# Machine-learning estimates for materials that may not exist

When NiYCaSe3 [#12] is calculated with ML-r²SCAN, the formation energy per atom is -1.7 eV per atom. We ran ML-r2SCAN+rVV10 with HSE06 band edges on Pm-3m KTaO3(100) on Fm-3m CdO(100) and found that its valence band discontinuity ΔEv (positive if higher in the film) is -1.2 eV. We ran ML-r²SCAN on Mg2Sc4Zn23Pt10Au [R-3m] and found that its predicted VBM–CBM gap is 0.0 eV. We ran ML-HSE06 on Ag2Li2Sr4B4P2S19 [#14] and found that its predicted VBM–CBM gap is 3.2 eV.